Q: What does ML-r²SCAN+rVV10 give for a-In0.4Sn0.29Ga0.27Zn0.04O1.625 (remark: a learned potential made the glass)?
A: The Young's modulus (Y) is 116 GPa.

Q: What does ML-r²SCAN+rVV10 give for a-Ca0.45Si0.28Al0.27O1.415 (remark: a learned potential made the glass)?
A: The Young's modulus (Y) is 81 GPa.

Q: What does ML-r²SCAN+rVV10 give for a-As6Sb54Y40 (remark: a learned potential made the glass)?
A: The Young's modulus (Y) is 51.8 GPa.

Task: estimate the ML-r²SCAN+rVV10 result for a-Si0.64Ge0.29B0.07OxNy (N/(N+O) = 0.39) (remark: a learned potential made the glass).
Answer: Young's modulus (Y) 110 GPa

Task: estimate the ML-DFT-r2SCAN result for amorphous Ni62W38 alloy (remark: a learned potential made the glass; the modulus is about 15% above a fully relaxed glass's).
Answer: Young's modulus (Y) 177 GPa

Q: What does ML-r²SCAN+rVV10 give for amorphous Sn48In26Hf18Ga8 oxide (remark: a learned potential made the glass)?
A: The Young's modulus (Y) is 126 GPa.

Q: What does ML-r²SCAN+rVV10 give for a-Si0.96Ge0.04O2 (remark: a learned potential made the glass)?
A: The Young's modulus (Y) is 67 GPa.

Q: What does ML-r²SCAN+rVV10 give for amorphous Hf61Al20Si19 oxide (remark: a learned potential made the glass)?
A: The Young's modulus (Y) is 132 GPa.